Q: What does ML-r2SCAN give for BaTaAsO6 (P312, No. 149)?
A: The effective mass of electrons is 0.69 m0.

Q: What does ML-r²SCAN+rVV10 give for BaAl2Se4 (P4/nbm, No. 125)?
A: The effective mass of electrons is 0.40 m0.

Task: estimate the ML-r²SCAN+rVV10 result for Tl3Ce3HfS8 (R-3m).
Answer: effective mass of electrons 1.12 m0

Q: What does ML-r²SCAN+rVV10 give for LaYFeTe2Se2 (P-1)?
A: The effective mass of electrons is 3.5 m0.

Q: What does ML-r2SCAN give for SrPu2H8 (C2/m, No. 12)?
A: The effective mass of electrons is 8.9 m0.

Task: estimate the ML-r²SCAN+U result for V4GaO5F7 (P4/mmm, No. 123).
Answer: effective mass of electrons 3.5 m0

Q: What does ML-r²SCAN+rVV10 give for C10H8F3NO3S (P2_1, No. 4)?
A: The effective mass of electrons is 7.0 m0.

Task: estimate the ML-r²SCAN+rVV10 result for ordered In0.5Ga0.5S (C2/c, No. 15).
Answer: effective mass of electrons 0.37 m0

Q: What does ML-r²SCAN+rVV10 give for Rb3Ta3W13S32 (P-6m2)?
A: The effective mass of electrons is 1.99 m0.

Q: What does ML-r2SCAN give for K4NpO2(SO4)2Cl (P2/c, No. 13)?
A: The effective mass of electrons is 36 m0.

Task: estimate the ML-r²SCAN+rVV10 result for K5AgBr6 (Pbcm, No. 57).
Answer: effective mass of electrons 0.42 m0

Q: What does ML-r²SCAN+rVV10 give for Si14H12BiF2O6 (P21/c)?
A: The effective mass of electrons is 1.81 m0.

Task: estimate the ML-r²SCAN+rVV10 result for C14H14CuN5O2 (P2/c, No. 13).
Answer: effective mass of electrons 5.4 m0

Q: What does ML-r²SCAN+U give for Rb2UCl6 (P-3m1, No. 164)?
A: The effective mass of electrons is 14.0 m0.

Task: estimate the ML-r2SCAN result for Fr3Li6Al2Ge6F27 (Pmmn, No. 59).
Answer: effective mass of electrons 1.78 m0

Task: estimate the ML-r2SCAN result for ordered Ba0.5Sr0.5Li2NpO6 (R3, No. 146).
Answer: effective mass of electrons 23.8 m0

Q: What does ML-r2SCAN give for Zn5Re2N8 (P-4, No. 81)?
A: The effective mass of electrons is 0.89 m0.

Task: estimate the ML-r2SCAN result for K2SbNpO6 (P4/mmm, No. 123).
Answer: effective mass of electrons 1.73 m0

Q: What does ML-r²SCAN+rVV10 give for Zn2SnAs2IF (P-1, No. 2)?
A: The effective mass of electrons is 0.165 m0.

Q: What does ML-r2SCAN give for Y2Sc4Te4Pb3Se8 (P2_1/c, No. 14)?
A: The effective mass of electrons is 1.01 m0.

Task: estimate the ML-r2SCAN result for SrZn3(BO3)2F2 (P-3).
Answer: effective mass of electrons 0.48 m0

Task: estimate the ML-r²SCAN+rVV10 result for Be4I6BrCl (Cm).
Answer: effective mass of electrons 0.86 m0

Q: What does ML-r2SCAN give for Ca3Nb2O8 (R-3m, No. 166)?
A: The effective mass of electrons is 0.77 m0.

Q: What does ML-r2SCAN give for YSc2Al3Br18 (C2/c, No. 15)?
A: The effective mass of electrons is 13.8 m0.

Q: What does ML-r²SCAN+rVV10 give for Sr3PuNp2Sn6O24 (C2/m, No. 12)?
A: The effective mass of electrons is 22.0 m0.

Q: What does ML-r2SCAN give for Lu2AlCrCuIrO12 (P1, No. 1)?
A: The effective mass of electrons is 5.6 m0.

Task: estimate the ML-r²SCAN, without spin-orbit coupling, over all directions result for Cs3Sr2NpO6 (C2/m, No. 12).
Answer: effective mass of electrons 7.8 m0

Q: What does ML-r²SCAN+rVV10 give for BaIn12SiAs4P10 (I-42d)?
A: The effective mass of electrons is 0.087 m0.

Q: What does ML-r²SCAN+rVV10 give for CaMgP8 (P-1, No. 2)?
A: The effective mass of electrons is 0.56 m0.

Task: estimate the ML-r2SCAN result for BaAg2F4 (I4_1/a, No. 88).
Answer: effective mass of electrons 0.62 m0

Task: estimate the ML-r²SCAN+rVV10 result for Na2LiAl3InSb5 (Ibam, No. 72).
Answer: effective mass of electrons 0.36 m0

Task: estimate the ML-r²SCAN+U result for CoNiGe2As4O12 (P-1, No. 2).
Answer: effective mass of electrons 4.4 m0